Estimates, from a fitted model

# ML-estimated lattice parameter [Å]; ML-estimated thermal conductivity [W/(m K)]
Zn4RuLa2 (P4/nmm, No. 129) | 8.46, 6.8
BiLaBa2O6 (Fm-3m, No. 225) | 7.76, 1.69
CaZn10.92Si0.08 (I4_1/amd, No. 141) | 9.58, 32.7
Pm-3m TiTl | 3.432, 19.1
Ni3Eu5O12F (P6_3/m, No. 176) | 7.35, 3.50
CrRb2Cl6 (Fm-3m, No. 225) | 9.67, 0.86
I4/mmm Er2FeCu4Ge2 | 7.12, 11.8
P-62m NaCa0.75Sr0.25Sb | 8.60, 1.59